Estimates for ideal, clean interfaces

formula, functional, interfacial work of separation [J/m^2]
I41md TaAs(001) on Pnma NiSi(001), ML-predicted r²SCAN+rVV10, 4.5